Calculated results with some random noise added

zinc-blende GaAs, Se_As-Sn_Ga complex
functional: approximate HSE06
stabilization energy of the pair in Se_As(+1) + Sn_Ga(+1) → Se_As–Sn_Ga(+2): -0.22 eV

silicon, Ge on Si's site next to Pt on Si's site
functional: approximate HSE06
complex binding energy for total charge 0: -0.19 eV

HfZrO4 (Pc), nearest-neighbor pair of a missing oxygen atom and scandium in place of one hafnium atom, an ordered alloy
functional: approximate HSE06
association energy for Sc_Hf(-1) + v_O(+1) → Sc_Hf–v_O(0): 0.57 eV

crystalline InGaZnO4, with Ga and Zn ordered in rows, complex of Sn substituting for In and a V_In vacancy
functional: approximate HSE06
remark: Sn_In–v_In(+2) can rearrange into a lower defect; the host may rearrange around Sn_In–v_In(+2); a lower state of Sn_In–v_In(+2) may be missing; the host may rearrange around Sn_In–v_In(+1)
transition level for +2/+1 relative to the VBM: 0.61 eV

zinc-blende SiGe, vacancy of Ge next to interstitial F, an ordered alloy
functional: approximate HSE06
remark: v_Ge–F_i(0) can rearrange into a lower defect; v_Ge–F_i can rearrange into a lower defect; v_Ge(0) can rearrange into a lower defect; F_i can rearrange into a lower defect
charge-neutral pair binding energy: 3.5 eV

theta-Al2O3 (C2/m), Ga_Al-Mg_Al complex
functional: approximate HSE06
binding energy of the pair in charge state +1: 0.04 eV

β-Ga2O3 (C2/m), complex of Be on the Ga site and S at an O site
functional: approximate HSE06
transition level above valence band (+1/-1): 2.33 eV

In2O3 (Ia-3), Co_int in the +2 charge state, bixbyite, unpaired electrons: 3
functional: approximate r2SCAN
migration barrier (in all three dimensions): 0.3 eV